Estimated by a model fitted to DFT

estimated r2SCAN+rVV10 predicts that rutile-type IrO$_{2}$(110)/tetragonal Ba$_{2}$PbO$_{4}$(001) (remark: this method failed a lab check: work of separation) has an ideal work of separation of 1 J/m^2.
estimated r2SCAN+rVV10 gives tetragonal Cr$_{5}$B$_{3}$(001)/tetragonal SrMoO$_{4}$(001) (remark: this method failed a lab check: work of separation) an ideal work of separation of 2.3 J/m^2.
estimated r2SCAN+rVV10 gives P63mc MgTe(11-20) on F-43m BeSe(110) an ideal work of separation of 0.2 J/m^2.
estimated r2SCAN+rVV10 gives hexagonal Pt$_{2}$Ge(10$\bar{1}$0)/hexagonal Nb$_{3}$S$_{4}$(10$\bar{1}$0) an ideal work of separation of 1.9 J/m^2.
estimated r2SCAN+rVV10 predicts that B35 CoSn(10$\bar{1}$0)/trigonal Sb$_{2}$Te(0001) has an ideal work of separation of 1.2 J/m^2.
estimated r2SCAN+rVV10 gives A15 Nb$_{3}$Au(100)/rhombohedral RbSmO$_{2}$(10$\bar{1}$4) (remark: this method failed a lab check: work of separation) an ideal work of separation of 1.6 J/m^2.
estimated r2SCAN+rVV10 gives D03 LaMg$_{3}$(100)/hexagonal Sr(0001) an ideal work of separation of 1.1 J/m^2.
estimated r2SCAN+rVV10 predicts that NaCl-type KH(100)/cubic Si(111) has an ideal work of separation of 0.6 J/m^2.